## triclinic BaCr(BO3)2 (P-1)
ML-r2SCAN+U results
widest phonon gap: 177 cm-1

## hexagonal Zn3Ta6Si4O26 (P-62m)
ML-r²SCAN results
widest phonon gap: 124 cm-1